Surrogate-model predictions

ML-r2SCAN predicts that In(C) diffusing via V(C), q = 0 in 3C-SiC has a migration energy of 6.39 eV. estimated r2SCAN gives Ta_Si + V_Si complex carrying total charge 0 in Si (diamond-cubic) a hopping barrier for long-range diffusion of 2.3 eV.